Surrogate-model predictions

## fcc copper(100) on a monoclinic Ti₈Se₃(001) substrate
estimated r2SCAN+rVV10 results
W_sep: 2.97 J/m^2